formula; symmetry; case; theory; remark; result
InB15As8P8; C2, monoclinic; temperature: 300; ML-r2SCAN+rVV10; -; average LTC at 300 K excluding isotope scattering, from r2SCAN Boltzmann transport calculations 86 W m-1 K-1
Si(111) contacted by SrVO3, with Sb segregated at the interface; -; -; ML-r2SCAN meta-GGA; -; interfacial energy -1.18 J/m2
amorphous Si25.9Sr5.3Sc3.8Ti3O47.6N14.2; -; -; ML-r2SCAN meta-GGA; a learned potential made the glass; ΔE_f -2.61 eV per atom
CeRb2Se3; C2/m, monoclinic; -; ML-r2SCAN and PBEsol+U; -; static dielectric constant κ 13.8
Pd3Y; Pmmn, orthorhombic; -; ML-r2SCAN+rVV10; -; E_form -0.84 eV per atom
interface of Al0.9375Ga0.0625As0.375P0.625 with In0.375Ga0.625P on a (110) Ge substrate; -; -; ML-HSE06 + SOC; this method failed a lab check; valence-band offset (first layer minus the second layer) -0.27 eV
amorphous Ge19Si5Te76; -; -; ML-r2SCAN+D3; a learned potential made the glass; predicted electronic gap not counting tail states 0.96 eV
ordered Hf0.5Zr0.5Ge2; Amm2, orthorhombic; -; ML-GGA-PBEsol; -; G 78 GPa
Sr5As2S2; Cmcm; -; ML-HSE06 hybrid DFT; -; predicted band-gap energy 1.47 eV
Th3CeSr4P8; R-3m, rhombohedral; Th antisite on the Ce site (ThCe); ML-r2SCAN with HSE06 band edges; further charges may be stable; ε(+/0) − E_v 0.10 eV
silver(I) metaphosphate; P21/c, monoclinic; -; ML-r2SCAN meta-GGA; -; E_form -1.70 eV per atom
TiAs2Se2; R-3m; -; ML-r2SCAN+rVV10; -; G 20.6 GPa